Q: What does ML-r2SCAN+rVV10 with HSE06 band edges give for a film of cubic lanthanum hexaboride (111) on stannite-type silver zinc tin sulfide (001) (remark: this method failed a lab check)?
A: The Schottky barrier to the conduction band is 0.14 eV.

Task: estimate the ML-r2SCAN+rVV10 with HSE06 band edges result for Fm-3m Ni(100) on P63mc InN(10-10) (remark: this method failed a lab check).
Answer: Schottky barrier to the conduction band -0.57 eV

Q: What does ML-r2SCAN+rVV10 give for amorphous Hf50Al38Si12 oxide (remark: a learned potential made the glass)?
A: The formation energy relative to the pure elements is -3.45 eV per atom.

Q: What does ML-r2SCAN+rVV10 give for Ta6ReAg (space group Cmc2_1)?
A: The modulus of elasticity in shear is 79 GPa.

Task: estimate the ML-RPBE result for the (10-1) facet of YMnSbS3 (space group P2_1).
Answer: DFT-RPBE adsorption energy E_ads of O 0.29 eV

Task: estimate the ML-r2SCAN+rVV10 result for Ac2TeSe2 (space group P-3m1).
Answer: average electron effective mass 0.54 m_0

Task: estimate the ML-r2SCAN with HSE06 band edges result for Al on Y's site in YAl3N4 (space group Cm) (in the growth that favours it most) (remark: further charges may be stable).
Answer: defect formation energy E^f for a mid-gap Fermi level -1.01 eV

Task: estimate the ML-r²SCAN result for the (100) facet of CeRh3B (space group Pm-3m).
Answer: workfunction 3.59 eV

Task: estimate the ML-r2SCAN+rVV10 with HSE06 band edges result for K(110) on ThO2(110) (fluorite structure).
Answer: Schottky barrier to the conduction band 1.78 eV

Q: What does ML-r²SCAN give for Dy3Au3P4 (space group I-43d) (remark: 4f levels left out)?
A: The predicted E_g is 1.01 eV.

Task: estimate the ML-r2SCAN+rVV10 result for Cs5N2H2 (space group Cmce).
Answer: B_0 9.6 GPa

Task: estimate the ML-r²SCAN result for Os3IrSi4 (space group R3).
Answer: modulus of elasticity in shear 85 GPa